ML estimates (not first-principles results):

At the ML-r²SCAN level, Y3Mn2Nb [P4/mmm] shows a lowest plasmon of 13 eV. According to ML-r²SCAN, La6HoZn2Si6Pt2 [I4/mmm] has a lowest plasmon of 14 eV. According to ML-r²SCAN, SnZnSc₁₄ [P4/mmm] has a lowest plasmon of 13 eV. According to ML-r²SCAN, Ga₄Zn₂NiCa [R3̄m] has a lowest plasmon of 14 eV. At the ML-r²SCAN level, Y₂CoZr [P4/mmm] shows a lowest plasmon of 13 eV. According to ML-r²SCAN, Dy2Ti6In2GaAu2 [Cmmm] has a lowest plasmon of 14 eV. According to ML-r²SCAN, Hf12MgZnGe4 [P-62m] has a lowest plasmon of 17 eV. At the ML-r²SCAN level, PtNiNbHf [Pmmm] shows a lowest plasmon of 15 eV. At the ML-r²SCAN+rVV10 level, Y₆As₅S [C2/m] shows a lowest plasmon of 1 eV. At the ML-r²SCAN level, Ru₅In₂B [Pbam] shows a lowest plasmon of 18 eV. At the ML-r²SCAN level, GaTa14W [Cmmm] shows a lowest plasmon of 23 eV. At the ML-r²SCAN level, Al₁₄Sc [P4/mmm] shows a lowest plasmon of 16 eV. According to ML-r²SCAN, Rh₂Ni₄Ga₃Ta₂Sc₁₂ [Amm2] has a lowest plasmon of 14 eV. According to ML-r²SCAN, PtNb₂Si₂ [C2/m] has a lowest plasmon of 21 eV. At the ML-r²SCAN level, La₈Ge₆Te₂OsRu₃ [Pmmm] shows a lowest plasmon of 13 eV. At the ML-r²SCAN level, CaGeIn₆ [P4/mmm] shows a lowest plasmon of 12 eV. At the ML-r²SCAN level, In₂PtNi [P4/mmm] shows a lowest plasmon of 13 eV. According to ML-r²SCAN, Rh6NbZn [P4/mmm] has a lowest plasmon of 13 eV. According to ML-r²SCAN, Ga₃Au₂Pd [Pmc2₁] has a lowest plasmon of 14 eV. At the ML-r²SCAN level, InPtHf₄C₂ [P6̄m2] shows a lowest plasmon of 16 eV. At the ML-r²SCAN level, Ca4Mg3Fe2 [C2/m] shows a lowest plasmon of 10 eV. At the ML-r²SCAN level, W₄Ru₂Ag₂CoBa₁₆ [P4mm] shows a lowest plasmon of 8 eV. According to ML-r²SCAN, Rh₁₂Sc₂Si₇ [P3̄] has a lowest plasmon of 20 eV. At the ML-r²SCAN level, Pd₂MgTb [Cmcm] shows a lowest plasmon of 11 eV. At the ML-r²SCAN level, Cu₆SrSi₂ [P4/mmm] shows a lowest plasmon of 14 eV. At the ML-r²SCAN level, Ga₄Ru₃Ca [P4/mmm] shows a lowest plasmon of 16 eV. According to ML-r²SCAN, Zn₂Rh₃Sc₂ [C2/m] has a lowest plasmon of 12 eV. According to ML-r²SCAN, Cu₂Fe₂Mn₂As₃S₁₁ [Imma] has a lowest plasmon of 21 eV. According to ML-r²SCAN, Nb₂Lu₂O₇ [Fd3̄m] has a lowest plasmon of 5 eV. At the ML-r²SCAN level, Sr₂AuLa₈ [C2/m] shows a lowest plasmon of 9 eV. At the ML-r²SCAN level, Hf₅Ge₄Ir₄ [I4/m] shows a lowest plasmon of 19 eV. According to ML-r²SCAN, Ga2Y5N3 [R-3m] has a lowest plasmon of 13 eV.